{"compound": "LiY(CO3)2", "space_group": "I-42d", "method": "ML-r2SCAN", "remark": "without LO-TO splitting", "highest optical phonon frequency at Γ [cm⁻¹]": 1525}
{"compound": "Th6Si3As2N4F18", "space_group": "P212121, no. 19", "method": "ML-r2SCAN", "remark": "without LO-TO splitting", "highest optical phonon frequency at Γ [cm⁻¹]": 960}
{"compound": "Au4Cd6Be3Mg3N8", "space_group": "P-4, no. 81", "method": "ML-r2SCAN", "remark": "without LO-TO splitting", "highest optical phonon frequency at Γ [cm⁻¹]": 972}
{"compound": "Lu5Y11O24", "space_group": "P1", "method": "ML-r2SCAN", "remark": "without LO-TO splitting", "highest optical phonon frequency at Γ [cm⁻¹]": 609}
{"compound": "Pu2SrRa4BaO12", "space_group": "P21/c, no. 14", "method": "ML-r2SCAN+U", "remark": "without LO-TO splitting", "highest optical phonon frequency at Γ [cm⁻¹]": 712}
{"compound": "Ge2AlHfO6", "space_group": "R3, no. 146", "method": "ML-r2SCAN", "remark": "without LO-TO splitting", "highest optical phonon frequency at Γ [cm⁻¹]": 794}
{"compound": "Y2ZrCd2GeBi2O12", "space_group": "P-1, no. 2", "method": "ML-r2SCAN+U", "remark": "without LO-TO splitting", "highest optical phonon frequency at Γ [cm⁻¹]": 747}
{"compound": "Bi2Sn", "space_group": "C2/m, no. 12", "method": "ML-r2SCAN+rVV10", "remark": "without LO-TO splitting", "highest optical phonon frequency at Γ [cm⁻¹]": 131}
{"compound": "GaCa2AsSe5", "space_group": "Cmc21, no. 36", "method": "ML-r2SCAN+rVV10", "remark": "without LO-TO splitting", "highest optical phonon frequency at Γ [cm⁻¹]": 307}
{"compound": "Ni9V2O12", "space_group": "C2/m", "method": "ML-r2SCAN+U", "remark": "without LO-TO splitting", "highest optical phonon frequency at Γ [cm⁻¹]": 616}
{"compound": "CuTiMgO4", "space_group": "Fd-3m, no. 227", "method": "ML-r2SCAN+U", "remark": "without LO-TO splitting", "highest optical phonon frequency at Γ [cm⁻¹]": 743}
{"compound": "Li4O3", "space_group": "P63mc, no. 186", "method": "ML-r2SCAN", "remark": "without LO-TO splitting", "highest optical phonon frequency at Γ [cm⁻¹]": 803}